Estimated by a model fitted to DFT

Crystal  Theory  Remark  Ideal work of separation [J/m2]
Rh(001)–C49-type TiSi2(111) interface  estimated r²SCAN+rVV10  this method has passed no lab check, and failed one on pairs that react  4.94
P63/mmc La(0001) on P-3m1 BaMg2As2(0001)  estimated r²SCAN+rVV10  this method failed a lab check: work of separation  1.32
I222 Ag2BaSnSe4(001) on Fd-3m C(110)  estimated r²SCAN+rVV10  -  1.26
Zr(0001) deposited on Mo(110)  estimated r²SCAN+rVV10  -  4.62
Ti2Se(100) deposited on LiPb(11-20)  estimated r²SCAN+rVV10  -  1.69
SrF2(111) deposited on Cr2O3(0001)  estimated r²SCAN+rVV10  -  0.91
R-3 Pd20Te7(01-12) on Pm-3m LaMg(100)  estimated r²SCAN+rVV10  -  3.35
TaN(10-10) (P-62m) deposited on CaH2(001)  estimated r²SCAN+rVV10  this method failed a lab check: work of separation  1.96
NbSb2(10-1) deposited on t-HfO2(101)  estimated r²SCAN+rVV10  this method failed a lab check: work of separation  0.44
YAg(111) deposited on HfB2(10-11)  estimated r²SCAN+rVV10  -  2.78
Pm-3m ZrRu(110) on Pnma PdGe(111)  estimated r²SCAN+rVV10  -  3.57
YNi2(111) deposited on TbZn(110)  estimated r²SCAN+rVV10  -  2.67
YB4(100) deposited on Ag2F(10-10)  estimated r²SCAN+rVV10  -  2.39
Pm-3m SrHg(110) on Fm-3m Au(100)  estimated r²SCAN+rVV10  -  2.3
CoSi2(111) deposited on ZnO(0001)B  estimated r²SCAN+rVV10  this method failed a lab check: work of separation  2.39
Pnnm Zr2Se(100) on I41md NbAs(103)  estimated r²SCAN+rVV10  -  2.07